Estimated by a model fitted to DFT

HfO2 in Pca21, Si on O's site next to Ta on Hf's site | estimated HSE06 | pair binding energy (Si_{O}′′ + Ta_{Hf}^× -> (Si_{O}–Ta_{Hf})′′, positive = bound) 0.89 eV
alpha-quartz GeO2 in P3121, pair made of Mg substituting for Ge and N in an interstitial position | ML-estimated HSE06 | pair binding energy (Mg_{Ge}^× + N_{i}^•• -> (Mg_{Ge}–N_{i})^••, positive = bound) 2.23 eV
monoclinic ZrO2 in P21/c, N on O's site next to interstitial Fe | estimated HSE06 | pair binding energy (E_F at the CBM, positive = bound) 0.02 eV
zinc-blende ZnSe in F-43m, pair made of F substituting for Se and Hf substituting for Zn | ML-estimated HSE06 | pair binding energy (E_F at the VBM, positive = bound) -0.49 eV
α-quartz SiO2, pair made of B substituting for Si and an O self-interstitial | surrogate HSE06 | pair binding energy (B_{Si}^× + O_{i}^• -> (B_{Si}–O_{i})^•, positive = bound) 2.11 eV
tetragonal TiSrO3 in I4/mcm, pair made of Al substituting for Ti and Ga substituting for Sr | ML-HSE06 | pair binding energy (E_F at the CBM, positive = bound) -0.02 eV
monoclinic Ga2O3, pair made of Hf substituting for Ga and K substituting for Ga | surrogate HSE06 | pair binding energy (neutral pair from neutral constituents, positive = bound) 3.39 eV
wurtzite GaN, pair made of Te substituting for N and Zn substituting for Ga | surrogate HSE06 | pair binding energy (Te_{N}^•• + Zn_{Ga}^× -> (Te_{N}–Zn_{Ga})^••, positive = bound) 1.63 eV
2H-WS2, pair made of Ga substituting for W and F in an interstitial position | estimated HSE06 | pair binding energy (Ga_{W}′ + F_{i}′ -> (Ga_{W}–F_{i})′′, positive = bound) -0.25 eV
wurtzite AlN in P63mc, pair made of W substituting for Al and an Al vacancy defect | surrogate HSE06 | pair binding energy (W_{Al}^•• + Vac_{Al}′ -> (W_{Al}–Vac_{Al})^•, positive = bound) 2.92 eV
bromellite (BeO), pair made of Si substituting for Be and Si substituting for Be | surrogate HSE06 | pair binding energy (Si_{Be}^× + Si_{Be}^•• -> (Si_{Be}–Si_{Be})^••, positive = bound) 0.44 eV
cubic BAs in F-43m, pair made of Ag substituting for B and an As vacancy defect | surrogate HSE06 | pair binding energy (Ag_{B}′ + Vac_{As}′ -> (Ag_{B}–Vac_{As})′′, positive = bound) 3.05 eV
3C-SiC in F-43m, B on C's site next to Mg on Si's site | surrogate HSE06 | pair binding energy (E_F at midgap, positive = bound) 0.89 eV
molybdenite (MoS2) in P63/mmc, pair made of Na substituting for Mo and Nb substituting for Mo | ML-estimated HSE06 | pair binding energy (Na_{Mo}′ + Nb_{Mo}′ -> (Na_{Mo}–Nb_{Mo})′′, positive = bound) -0.19 eV
2H-WSe2 in P63/mmc, pair made of Lu substituting for W and Ti substituting for W | estimated HSE06 | pair binding energy (neutral pair from neutral constituents, positive = bound) 0.72 eV
zinc-blende SiGe, pair made of Sn substituting for Ge and C in an interstitial position, chemically ordered alloy | ML-estimated HSE06 | pair binding energy (Sn_{Ge}^× + C_{i}′ -> (Sn_{Ge}–C_{i})′, positive = bound) 0.21 eV